| Crystal | Space group | Case | Method | Remark | Result |
|---|---|---|---|---|---|
| GaY3S6 | Cmc2_1, No. 36 | at 300 K | ML-r²SCAN | - | isotope-pure lattice thermal conductivity (LTC) 4 W/mK |
| V2Ca4O9 | P-3c1, No. 165 | - | ML-r²SCAN | - | formation enthalpy -3.0 eV atom⁻¹ |
| Sc12In6Te10Pb3S14 | P1, No. 1 | - | ML-HSE | - | predicted band gap 0.9 eV |
| glassy TiSiTaOx (Ti:Si:Ta = 61:26:13) | - | - | ML-r²SCAN with HSE06's shift | a learned potential made the glass; this method failed a lab check | predicted Tauc bandgap Eg 4.3 eV |
| Pb3Ca on amorphous zirconia | - | - | ML-r²SCAN | a learned potential made the glass; this method failed a lab check | WF_eff 3.6 eV |
| Hf2Au on O-terminated diamond(001) | - | - | ML-r²SCAN | - | interfacial energy -5.7 J m⁻² |
| rubidium monofluorophosphate (Rb2PO3F) | Pnma, No. 62 | - | ML-r²SCAN | - | total (electronic + ionic) dielectric constant 6.1 |
| P4_2/mnm zinc fluoride (100)/P6_3mc cadmium selenide (11-20) interface | - | - | ML-r²SCAN+rVV10 with HSE06 band edges | - | valence-band offset (ZnF2 minus CdSe) -3.2 eV |
| BaGe2O5 | Cmce | Cl on O's site, in the growth that favours it most | ML-r²SCAN with HSE06 band edges | further charges may be stable | energy of defect formation with the Fermi level at the gap centre 1.6 eV |
| Sc2CoSn6 | Cmmm | - | ML-r²SCAN+rVV10 | - | predicted band gap 0.0 eV |
| Ca2LaSnSbO7 | P21/c | - | ML-r²SCAN | - | ε∞ 4.5 |
| C7H4N4S | P2_1/c, No. 14 | - | ML-r²SCAN+rVV10 | - | hole effective mass 5 m₀ |
| Sr(001) on BN(0001) (layered boron nitride structure) | - | - | ML-r²SCAN+rVV10 with HSE06 band edges | - | n-SBH 1.1 eV |
| Na2IBr | P3m1, No. 156 | - | ML-r²SCAN+rVV10 | - | hole effective mass 2.3 m₀ |
| monolayer ZrNCl on Bi(01-12) | - | - | ML-r²SCAN+rVV10 | - | work per unit area to rigidly separate the interface 0.3 J m⁻² |
| Ba2P7Cl | P21/m | (100) surface, from the bulk band edges | ML-r²SCAN+rVV10 | - | E_vac − E_VBM 4.8 eV |
| CaRb4P2H4O10 | P-1, No. 2 | - | ML-HSE | - | formation enthalpy -2.0 eV atom⁻¹ |
| Ga7Rh3 | P4/m, No. 83 | (001)-oriented surface | ML-r²SCAN | - | E_vac − EF 4.3 eV |
| interface of sodium antimonate with lanthanum gallate on GdScO3(001) | - | - | an ML model of a dielectric-dependent hybrid + spin-orbit coupling | this method failed a lab check | valence-band offset (NaSbO3 minus LaGaO3) -0.6 eV |
| YAgTe2 | P212121 | Sb on Te's site | ML-HSE | further charges may be stable | (0/-) thermodynamic transition level above the valence band edge 0.1 eV |
| Rb2BaC2O6 | R-3m, No. 166 | - | ML-r²SCAN | without LO-TO splitting | maximum zone-center phonon frequency (no LO-TO splitting) 1417 1/cm |
| amorphous Si88Mg12 oxynitride with 50% N | - | - | ML-r²SCAN | a learned potential made the glass | static relative permittivity 7.0 |
| glassy Zn-Sn-O (cation ratio Zn:Sn = 65:35) | - | - | ML-r²SCAN+rVV10 | a learned potential made the glass | dens. 6.1 g/cc |
| cubic antiperovskite Ca3SiO | - | - | ML-r²SCAN | - | ε_elec from r2SCAN 15 |